Machine-learning estimates (not calculations).

ML-r2SCAN+rVV10 run on Y₃BeSbW₂O₁₃ (No. 3), neutral point defect v_O, O-rich finished: ΔEf = 4.69 eV
ML-r2SCAN run on V₃Fe₄Al (No. 47) finished: plasma frequency ωp = 3.78 eV
ML-r2SCAN+rVV10 with HSE06 band edges run on tetragonal Dy₂O₂Te (101) on cubic K₂O (111) (remark: 4f levels left out) finished: valence band offset Ev(Dy₂O₂Te) − Ev(K₂O) = 1.44 eV
ML-r2SCAN+U run on KCuO2 (C2/m), (10-1) surface finished: surface formation energy = 0.24 J/m²
ML-RPBE run on ZrC (No. 187), (101̄0) surface plane finished: nitrogen adsorption energy calculated with the RPBE functional = -1.46 eV
ML-r2SCAN run on amorphous Ba29Se52S19 (remark: a learned potential made the glass) finished: static dielectric constant = 14.5
ML-r2SCAN+rVV10 run on wolframite-type ZnWO₄ (010)/Al (111) interface (remark: this method failed a lab check) finished: W_sep = 0.91 J/m²
ML-PBE0 run on Cs2Fr3NaV2O8 (R3) finished: enthalpy of formation = -2.15 eV atom⁻¹
ML-r2SCAN+rVV10 with HSE06 band edges run on α-Co₂Si (001) on a bixbyite Dy₂O₃ (110) substrate (remark: this method failed a lab check; 4f levels left out) finished: n-type Schottky barrier = 1.84 eV
ML-r2SCAN+rVV10 run on non-crystalline Al-Hf-O-N (cation ratio Al:Hf = 54:46, N/(N+O) = 0.47) (remark: a learned potential made the glass) finished: Young's modulus of elasticity = 171 GPa
ML-r2SCAN+rVV10 run on In(101) on PbWO4(001) (scheelite structure) (remark: this method failed a lab check) finished: W_sep = 0.39 J/m²
ML-r2SCAN run on Ni₂MgBiO₅ (No. 36) finished: plasma frequency ωp = 1.30 eV